Surrogate-model predictions

I4/mmm Ca4Sb2O(001) on P-421m BaS3(001) / ML-predicted r²SCAN+rVV10 / W_sep: 0.76 J/m^2
Cu(110) with a Ta2AlC(0001) overlayer / ML-predicted r²SCAN+rVV10 / W_sep: 4.24 J/m^2
K(110)/Al-ended 211 MAX-structured Ti2AlN(0001) interface / ML-predicted r²SCAN+rVV10 (remark: this method has passed no lab check, and failed one on pairs that react) / W_sep: 0.84 J/m^2
Mo(110)/B-ended aluminium diboride-structured MgB2(0001) interface / ML-predicted r²SCAN+rVV10 (remark: this method has passed no lab check, and failed one on pairs that react) / W_sep: 6.21 J/m^2
Mg2SiO4(101) with a ThP(100) overlayer / ML-predicted r²SCAN+rVV10 (remark: this method failed a lab check: work of separation) / W_sep: 1.35 J/m^2
Yb(100) with an α-W(100) overlayer / ML-predicted r²SCAN+rVV10 / W_sep: 2.48 J/m^2
PbI2(0001) [4H polytype] with a MnIr(101) overlayer / ML-predicted r²SCAN+rVV10 (remark: this method failed a lab check: work of separation) / W_sep: 0.62 J/m^2
Fm-3m LaS(100) on Pa-3 RuTe2(100) / ML-predicted r²SCAN+rVV10 (remark: this method failed a lab check: work of separation) / W_sep: 1.4 J/m^2